Learned estimates of DFT results for real and hypothetical materials (not simulated directly):

PdAuTl in No. 14 / ML-r²SCAN / density of states at the Fermi level: 0.306 per eV per atom